Approximate values from a learned model for possibly hypothetical materials

With ML-r2SCAN, we obtain for Dy₃O₄F (R3̄m, No. 166) (remark: 4f moments left out) a net magnetization of 0.000 μB per atom.

With ML-r2SCAN+rVV10, we obtain for CoGeTe₄ (P2₁, No. 4) a net magnetization of 0.002 μB per atom.

With ML-r2SCAN, we obtain for Mn₃Pd₅CuSn (Cmm2, No. 35) a net magnetization of 0.001 μB per atom.

With ML-r2SCAN+rVV10, we obtain for Zn4Sn2SbAs3Se2 (Imm2) a net magnetization of 0.000 μB per atom.

With ML-r2SCAN, we obtain for Ca₄CBi₂ (I4/mmm, No. 139) a net magnetization of 0.000 μB per atom.

Calculations on Sr₄CuPb₃O₁₂ (C2/m, No. 12) with ML-r2SCAN+U yield a net magnetization of 0.001 μB per atom.

Calculations on Se₂MgIrO₆ (C2/m, No. 12) with ML-HSE06 yield a net magnetization of 0.001 μB per atom.

Calculations on ScPd₃Si₅ (C2, No. 5) with ML-r2SCAN yield a net magnetization of 0.000 μB per atom.

With ML-r2SCAN, we obtain for SrSb (P212121) a net magnetization of 0.000 μB per atom.

Calculations on V₁₁Pb₂O₂₄ (P4/nmm, No. 129) with ML-r2SCAN+U yield a net magnetization of 0.024 μB per atom.

Calculations on Tl6TiF12 (F-43m) with ML-r2SCAN yield a net magnetization of 0.000 μB per atom.

With ML-r2SCAN, we obtain for Mn₄NiAg₃ (I4/mmm, No. 139) a net magnetization of 0.002 μB per atom.